Surrogate-model predictions

When F-43m BeS(110) on F-43m LiZnP(110) is calculated with ML-predicted r2SCAN+rVV10, the separation work is 0.32 J m-2.
We ran ML-predicted r2SCAN+rVV10 on Fm-3m TbTe(100) on P-3m1 Zr5Te6(10-11) and found that its separation work is 0.56 J m-2.
We ran ML-predicted r2SCAN+rVV10 on cubic TiN (100) on top of NaCl-type LiI (100) (remark: this method failed a lab check: work of separation) and found that its separation work is 0.46 J m-2.
When orthorhombic GeAsSe (001) on top of zinc-blende BN (100) is calculated with ML-predicted r2SCAN+rVV10, the separation work is 0.55 J m-2.
When orthorhombic Si2N2O (100) on top of hexagonal BeO (0001)A is calculated with ML-predicted r2SCAN+rVV10, the separation work is 4.53 J m-2.
We ran ML-predicted r2SCAN+rVV10 on I4/mcm AgAuF4(110) on P-3m1 MgAl2C2(10-11) and found that its separation work is 1.9 J m-2.
When P6/mmm HfB2(11-20) on R-3m Pt2Te3(0001) is calculated with ML-predicted r2SCAN+rVV10, the separation work is 1.42 J m-2.
When P63/m Nb3Se4(11-20) on Pm-3m YZn(100) is calculated with ML-predicted r2SCAN+rVV10, the separation work is 2.11 J m-2.